Rough figures, taken from calculations and perturbed at random

| Crystal | Space group | System | Method | Remark | Result |
|---|---|---|---|---|---|
| zinc-blende CdTe | F-43m | As on Te's site next to Ga on Cd's site | approximate HSE06 | - | pair binding energy for neutral pair from neutral constituents (isolated defects minus complex) 1.83 eV |
| fcc Au | - | Au-vacancy-assisted migration of Au-site Mg | approximate r2SCAN | - | 3D migration barrier 0.14 eV |
| cubic In₂O₃ | - | Mg-F pair (Mg(In)–Fᵢ) | approximate HSE06 | Mg_In–F_i can rearrange into a lower defect; F_i can rearrange into a lower defect | pair binding energy for Fermi level in the middle of the gap (isolated defects minus complex) 0.3 eV |
| HfSiO4 | I41/amd | N on O's site next to Ti on Hf's site | approximate HSE06 | - | pair binding energy for Fermi level in the middle of the gap (isolated defects minus complex) 0.4 eV |
| monoclinic HfO₂ | - | Sn-Li pair (Sn(Hf)–Liᵢ) | approximate HSE06 | - | pair binding energy for (Sn(Hf)–Liᵢ)¹⁺ formed from Sn(Hf)⁰ + Liᵢ¹⁺ (isolated defects minus complex) 0.17 eV |
| diamond (C) | - | As-As pair (As(C)–As(C)) | approximate HSE06 | As_C–As_C(0) has rearranged away from the named sites; the host may rearrange around As_C–As_C(0); As_C–As_C(0) may not be converged | pair binding energy for neutral pair from neutral constituents (isolated defects minus complex) 1.36 eV |
| h-BN | P63/mmc | C on B's site next to O on N's site | approximate HSE06 | - | pair binding energy for Fermi level in the middle of the gap (isolated defects minus complex) -1.21 eV |
| hexagonal La2O3 | P-3m1 | Ge on La's site next to Zr on La's site | approximate HSE06 | - | pair binding energy for (Ge(La)–Zr(La))²⁻ formed from Ge(La)³⁻ + Zr(La)¹⁺ (isolated defects minus complex) 1.3 eV |